- tungsten niobium boride W2NbB2 in #65, (151) slab: ML-r²SCAN surface formation energy 3.48 J/m²
- SrPZn4 in #51: ML-r²SCAN Drude plasma frequency 3.93 eV
- La2TeAs in #162: ML-HSE predicted E_gap 0.00 eV
- BeAlAsSe in #160: ML-HSE06 with spin-orbit coupling where it matters, averaged at 300 K, over all directions average hole effective mass (HSE06) 0.47 m0
- Ga32Ge6Sb5S57 glass: an ML model of a learned potential density ρ 3.50 g/cm³
- C12H10TeFN2O2 in #2: ML-r2SCAN+rVV10 hole effective mass mh* 6.0 m0
- silver indium gallium telluride Ag2InGaTe4 in #82: ML-r2SCAN+rVV10 directionally averaged lattice thermal conductivity κl at room temperature for a monoisotopic composition (Peierls–Boltzmann equation, r2SCAN) 1.52 W/m·K
- BaTiO3–BaZrO3 heterointerface, (001) orientation, at the in-plane lattice constant of LaScO3: an ML model of a dielectric-dependent hybrid+SOC (remark: this method failed a lab check) conduction-band edge of BaZrO3 above that of BaTiO3 1.43 eV
- H-terminated diamond(111) covered by YSb: ML-r²SCAN interface energy E_int 0.09 J/m²
- Hf4ThMn3Ru4 in P4/mmm: ML-r²SCAN intrinsic resistivity at 300 K 26.3 micro-ohm cm
- Pd(111)/Sr-ended orthorhombic perovskite-type SrHfO3(101): ML-r2SCAN+rVV10 with HSE06 band edges electron Schottky barrier 3.27 eV
- Ni5Zn intermetallic in #65, (131) slab: ML-r²SCAN work function φ 4.86 eV